Estimates for ideal, clean interfaces

At the estimated r2SCAN+rVV10 level, ZrN(100) on PdS(001) (remark: this method failed a lab check: work of separation) shows a work of separation per unit area of 2.4 J m-2.